Approximate values from a learned model:

Zr$_3$Ni$_4$Bi$_4$ [P-43m]
functional: ML-HSE06
predicted band gap: 0.7 eV

MgZnPd$_6$O$_{14}$ [R-3]
functional: ML-HSE06
predicted band gap: 2.8 eV

LaCr3S6 [P-31c]
functional: ML-HSE06
predicted band gap: 2.1 eV

KNbOBr$_2$Cl$_2$ [C2]
functional: ML-HSE06
predicted band gap: 3.0 eV

KSi$_2$Se$_4$ [C2/m]
functional: ML-HSE06
predicted band gap: 2.8 eV

Be$_6$OsTe$_2$ [P-62m]
functional: ML-HSE06
predicted band gap: 0.2 eV

Y$_3$OBr$_7$ [P3m1]
functional: ML-HSE06
predicted band gap: 4.7 eV

AcLaPdSe2S2 [I4/mmm]
functional: ML-HSE06
predicted band gap: 0.1 eV

SrMgOTe [I-42m]
functional: ML-HSE06
predicted band gap: 3.1 eV

MnSn$_2$TeO$_8$ [P3]
functional: ML-HSE06
predicted band gap: 1.5 eV

Ga$_2$SnTe [R3]
functional: ML-HSE06
predicted band gap: 0.7 eV

Ra2YbRuO6 [Fm-3m]
functional: ML-HSE06
predicted band gap: 2.7 eV

GaAg$_4$Pt$_2$S$_6$ [P-1]
functional: ML-HSE06
predicted band gap: 0.0 eV

C5H6Br2Hg2 [I-43m]
functional: ML-HSE06
predicted band gap: 3.7 eV

MgFe$_4$(AsO$_4$)$_2$(SO$_4$)$_4$ [Fddd]
functional: ML-HSE06
predicted band gap: 3.4 eV

tellurium disulfide (TeS$_2$) [C2]
functional: ML-HSE06
predicted band gap: 1.9 eV

calcium polonide (CaPo) [P6$_3$/mmc]
functional: ML-G0W0 with spin-orbit coupling
predicted band gap: 2.4 eV

Ca$_2$ThNiN$_3$ [C2/m]
functional: ML-HSE06
predicted band gap: 1.0 eV

POI$_2$F [P2$_1$/c]
functional: ML-HSE06+D3
predicted band gap: 3.6 eV

Ba$_2$CeThAs$_4$ [Imma]
functional: ML-HSE06
predicted band gap: 0.8 eV

Ra$_2$GdSbO$_6$ [Fm-3m]
functional: ML-HSE06
predicted band gap: 5.4 eV

CaFe2Al2N [P4/mmm]
functional: ML-HSE06
predicted band gap: 0.0 eV

KSr$_3$F$_7$ [C2/m]
functional: ML-HSE06
predicted band gap: 8.3 eV

Li$_3$La$_3$PaSe$_8$ [R-3m]
functional: ML-HSE06
predicted band gap: 1.8 eV